Approximate values: calculated results with some random noise added.

The short answer is that the approximate r²SCAN migration barrier along [1 0 0] for interstitial Au (Au_i) diffusion in HfZrO4 (Pc, monoclinic, ordered ferroelectric, -1 charge state) (remark: In r2SCAN a form with the displaced host atom further from the guest, or the host further rearranged, lies up to 0.1 eV below the lowest compact form) is about 0.94 eV.
Our approximate HSE estimate of the complex binding energy for neutral defects (energy cost of separating the pair) for a Mg–F defect pair (Mg_Si–F_C) in 4H-SiC (P63mc, hexagonal) is 5.6 eV.
For reference, the approximate HSE segregation energy relative to bulk silicon for Al substituting for Ge or Si at the Ge/Si(111) heterointerface (1.95 x 10^14 cm^-2) is -0.6 eV.
The table lists the approximate HSE barrier to migration along the (1 0 0) plane for interstitial N (N_i) diffusion in ZrO2 (P21/c, monoclinic, monoclinic, -3 charge state) (remark: The r2SCAN search in 96 sites also met a path whose top is at only about 1.2 eV) as about 1.9 eV.
According to approximate r²SCAN+rVV10 with HSE06 band edges, the valence band offset ΔEv (positive if lower in MoSeS) for a MoSeS/ZrSeS heterobilayer (remark: this method failed a lab check: barrier for holes) equals about -0.05 eV.
Density functional theory with approximate r²SCAN puts the (+1/+2) thermodynamic transition level above the valence band edge for a N monovacancy in BN (F-43m, cubic) (remark: v_N can rearrange into a lower defect) at about 0.15 eV.
For reference, the approximate r²SCAN (VASP, relaxed) change in n-type Schottky barrier height for a substitutional arsenic impurity at the a-Ti0.50(Si,Ge)0.50-on-Si0.5Ge0.5 contact (sample 2, atomic plane 4, Si site 2, first shell of 3 Ge and 1 Si) is -0.58 eV.
Turning to interstitial W (W_i) diffusion in HfO2 (P21/c, monoclinic, monoclinic, +2 charge state) (remark: The program warned of excitonic_instability at the lowest form or on the highest hop, so an electronic state may not be the lowest; At the highest saddle the closed shell isn't the lowest electronic state; If the spin changes on the way, to 2 unpaired electrons, the barrier in r2SCAN could be as low as 2.65 eV; If the spin changes on the way, to 2 unpaired electrons, the barrier in HSE06 could be as low as 2.78 eV), the approximate r²SCAN upper limit on E_mig for 3D diffusion amounts to 3.32 eV.
Our approximate HSE06 + SOC estimate of the conduction band offset ΔEc (positive if lower in CdS) for a CdS/ZnxMg1−xSe (x = 0.5625) heterostructure on a (001) InP substrate is 0.98 eV.
Property: relative energy (Si site in the 2nd Si atomic layer vs. main interface site); system: the Si0.5Ge0.5/Si(111) heterojunction with C on an interfacial Ge or Si site (1.95 x 10^14 cm^-2) (remark: the alloy is an ordered stand-in); approximate r²SCAN value: about 0.0 eV.
The short answer is that the approximate HSE complex binding energy for neutral defects (energy cost of separating the pair) for a Sc–P defect pair (Sc_Si–P_Si) in 4H-SiC is 3.0 eV.
For the Si0.5Ge0.5/Si(111) heterojunction with Sn on an interfacial Ge or Si site (1.95 x 10^14 cm^-2) (remark: the alloy is an ordered stand-in), the segregation energy relative to bulk silicon expected from approximate r²SCAN is about -0.1 eV.
The table lists the approximate HSE (0/+2) thermodynamic transition level above the valence band edge for a F–F defect pair (F_O–F_O) in MgO as 6.18 eV.
For reference, the approximate HSE highest saddle-point energy for solute jumps for vacancy-assisted diffusion of substitutional B on Si sites in SiC (F-43m, cubic, 3C, neutral, unpaired electrons: 1) is about 6.3 eV.
As for an InAs1−xPx (x = 0.625)/In0.8125Al0.1875As0.75P0.25 heterostructure on a (001) InP substrate, the valence band offset ΔEv (positive if lower in In0.8125Al0.1875As0.75P0.25) with approximate HSE06 + SOC comes out at -0.01 eV.
The table lists the approximate r²SCAN+rVV10 with HSE06 band edges valence band offset ΔEv (positive if lower in PtTe2) for a PtTe2/PtSeTe heterobilayer (remark: this method failed a lab check: barrier for holes) as about -0.36 eV.
Our approximate r²SCAN estimate of the grain boundary segregation free energy for S in Ta at 450 K is -3.59 eV.
